Compound, Symmetry, Theory, Work function [eV]
Nb3Sn5As (001) surface, No. 5, ML-r²SCAN+rVV10, 4.34